These calculated values have been blurred a little, so none is exact

According to approximate HSE06, S on O's site next to Sr on Hf's site in monoclinic HfO2 in P21/c has a (2+/0) defect level above the top of the valence band of 1.73 eV.